Machine-learning estimates, not calculations

zinc-blende GaSb, substitutional Si on the Ga site and Na occupying one Ga site side by side / ML-estimated HSE06 / binding energy (positive if they attract) (Fermi level at the valence band's top): 0.41 eV